Output of a DFT surrogate (not first-principles results)

We ran ML-DFT (r2SCAN) on SrMnAs2O7 in P21/c and found that its electron effective mass is 0.47 electron masses.

When Fm-3m KF (100) deposited on Fd-3m Si (110) is calculated with ML-r²SCAN+rVV10 with HSE06 band edges, the valence offset (film less substrate) is -4.74 eV.

We ran ML-DFT (r2SCAN) on HfSi2 on BAs(001) and found that its interface energy is 0.70 J/m².

We ran ML-DFT (r2SCAN) on Ag2BeSiO4 in I-4 and found that its bulk modulus is 145 GPa.

When a HfPd5Si3(113) slab in P4/mmm, No. 123 is calculated with ML-DFT (r2SCAN), the work function is 4.67 eV.

We ran ML-r²SCAN+rVV10 on C9H13Cl2CuN3 in P-1, No. 2 and found that its electron effective mass is 26.1 electron masses.

When amorphous 88Bi2O3-12B2O3 (mol%) is calculated with ML-r²SCAN+rVV10 (remark: a learned potential made the glass), the formation energy is -1.42 eV/atom.

When Pnma MoO3 (100) deposited on I4/mmm TiGa3 (001) is calculated with ML-r²SCAN+rVV10 (remark: this method failed a lab check), the work of separation is 1.85 J/m².